These calculated values have been blurred a little, so none is exact

compound, symmetry, system, method, remark, result
Si2N2O, Cmc21, F on O's site next to O on N's site, approximate HSE, -, complex binding energy for F_O⁻¹ + O_N⁻¹ → (F_O–O_N)⁻² (positive if bound) 0.48 eV
GaN (gallium nitride), -, P–vacancy complex (P_N–V_Ga), approximate HSE, P_N–v_Ga can rearrange into a lower defect, complex binding energy for P_N⁰ + V_Ga⁻² → (P_N–V_Ga)⁻² (positive if bound) 2.38 eV
4H-silicon carbide, No. 186, Cl–vacancy complex (Cl_C–V_C), approximate HSE, Cl_C–v_C(0) has rearranged away from the named sites, complex binding energy for neutral pair from neutral constituents (positive if bound) 3 eV
rutile tin dioxide, -, In–H complex (In_Sn–H_i), approximate HSE, -, complex binding energy for EF at the VBM (positive if bound) 0.28 eV
Si (silicon), -, Au–O complex (Au_Si–O_i), approximate HSE, -, complex binding energy for Au_Si⁻¹ + O_i⁰ → (Au_Si–O_i)⁻¹ (positive if bound) 0.57 eV
monoclinic zirconium dioxide, -, Nb–Sr complex (Nb_Zr–Sr_Zr), approximate HSE, the host may rearrange around Nb_Zr–Sr_Zr(+1); the host may rearrange around Sr_Zr(0), complex binding energy for Nb_Zr⁺¹ + Sr_Zr⁰ → (Nb_Zr–Sr_Zr)⁺¹ (positive if bound) 0.24 eV
InGaZnO4 (IGZO), No. 10, "F–F complex (F_O–F_i), an ordered alloy", approximate HSE, F_i can rearrange into a lower defect, complex binding energy for F_O⁺¹ + F_i⁰ → (F_O–F_i)⁺¹ (positive if bound) 0.59 eV
β-silicon nitride, -, Mg–O complex (Mg_Si–O_i), approximate HSE, the host may rearrange around Mg_Si–O_i(-4); Mg_Si–O_i(-4) may not be converged; Mg_Si–O_i can rearrange into a lower defect; the host may rearrange around O_i(-2), complex binding energy for Mg_Si⁻² + O_i⁻² → (Mg_Si–O_i)⁻⁴ (positive if bound) -1.6 eV
ferroelectric orthorhombic hafnia, -, La–Ta complex (La_Hf–Ta_Hf), approximate HSE, -, complex binding energy for La_Hf⁻¹ + Ta_Hf⁻² → (La_Hf–Ta_Hf)⁻³ (positive if bound) 0.28 eV
monoclinic gallium(III) oxide, -, Ca–In complex (Ca_Ga–In_Ga), approximate HSE, -, complex binding energy for Ca_Ga⁺¹ + In_Ga⁰ → (Ca_Ga–In_Ga)⁺¹ (positive if bound) -0.32 eV
hexagonal lanthana, -, Zr–vacancy complex (Zr_La–V_O), approximate HSE, -, complex binding energy for EF at the CBM (positive if bound) 0.76 eV
CuAu-type In0.5Ga0.5As, -, "Sn–Te complex (Sn_In–Te_As), an ordered alloy", approximate HSE, -, complex binding energy for EF at midgap (positive if bound) -0.22 eV